Surrogate-model predictions

estimated r²SCAN+rVV10 predicts that Fm-3m ScB12(110) on Fm-3m LuS(100) has a work of separation per unit area of 2.7 J/m2.
estimated r²SCAN+rVV10 gives a Cu$_3$Sn(021)/NbB$_2$(10-11) stack a work of separation per unit area of 2.3 J/m2.
estimated r²SCAN+rVV10 predicts that Fm-3m Ag(111) on R-3m RbDyS2(0001) (remark: this method failed a lab check: work of separation) has a work of separation per unit area of 0.3 J/m2.
estimated r²SCAN+rVV10 gives an AlAs(110)/K$_2$PdCl$_6$(110) stack a work of separation per unit area of 0.8 J/m2.
estimated r²SCAN+rVV10 predicts that a TiIr$_3$(100)/TeO$_2$(100) stack (remark: this method failed a lab check: work of separation) has a work of separation per unit area of 2.6 J/m2.
estimated r²SCAN+rVV10 gives Pm-3m Sc3InN(100) on Pm-3m MgPd(110) a work of separation per unit area of 2.5 J/m2.
estimated r²SCAN+rVV10 predicts that a TaRu(111)/cubic ZrO$_2$(111) stack (remark: this method failed a lab check: work of separation) has a work of separation per unit area of 1.9 J/m2.
estimated r²SCAN+rVV10 gives a SrSn(010)/Ru$_7$B$_3$(10-10) stack a work of separation per unit area of 2.4 J/m2.
estimated r²SCAN+rVV10 predicts that an InBi(001)/VP(10-10) stack has a work of separation per unit area of 0.9 J/m2.
estimated r²SCAN+rVV10 gives a Sc$_3$InN(111)/ZnO(10-10) stack (remark: this method failed a lab check: work of separation) a work of separation per unit area of 2.8 J/m2.
estimated r²SCAN+rVV10 predicts that P63/mmc MoSe2(0001) on Pbca PdSe2(001) has a work of separation per unit area of 0.3 J/m2.
estimated r²SCAN+rVV10 predicts that a NbIr(110)/TaS$_2$(0001) stack has a work of separation per unit area of 2.6 J/m2.
estimated r²SCAN+rVV10 predicts that a TmNiSb(110)/BaSrTi$_2$O$_6$(100) [perovskite (110)] stack has a work of separation per unit area of 1.7 J/m2.
estimated r²SCAN+rVV10 predicts that the V(110)/B-terminated Ta$_2$B(001) interface (remark: this method has passed no lab check, and failed one on pairs that react) has an interface separation energy of 5.5 J/m2.
estimated r²SCAN+rVV10 predicts that Pnma Sr3SiO(100) on P-4m2 InGaP2(100) [zincblende (110)] has a work of separation per unit area of 1.1 J/m2.
estimated r²SCAN+rVV10 predicts that a rhombohedral Ga$_2$O$_3$(01-12)/YScO$_3$(110) stack has a work of separation per unit area of 2.2 J/m2.
estimated r²SCAN+rVV10 gives a Ni$_3$Si(100)/SrS(100) stack (remark: this method failed a lab check: work of separation) a work of separation per unit area of 1.4 J/m2.
estimated r²SCAN+rVV10 gives a TaN(10-10) (P-62m)/Mo(110) stack a work of separation per unit area of 4.7 J/m2.
estimated r²SCAN+rVV10 gives a Ta$_2$Ni(110)/SrCO$_3$(100) stack (remark: this method failed a lab check: work of separation) a work of separation per unit area of 1.5 J/m2.
estimated r²SCAN+rVV10 gives a HfSe$_3$(10-1)/CuAlS$_2$(110) stack a work of separation per unit area of 0.5 J/m2.
estimated r²SCAN+rVV10 predicts that a SrPd$_2$(100)/Xe(100) stack (remark: this method failed a lab check: work of separation) has a work of separation per unit area of 0.3 J/m2.
estimated r²SCAN+rVV10 gives P63/mmc Hf(0001) on I4/mcm Zr2Ni(101) a work of separation per unit area of 3.4 J/m2.
estimated r²SCAN+rVV10 gives C2/m HgCdO2(100) on Fm-3m CaF2(110) a work of separation per unit area of 0.5 J/m2.
estimated r²SCAN+rVV10 gives Fm-3m Co(100) on Fm-3m AcH2(111) a work of separation per unit area of 2.2 J/m2.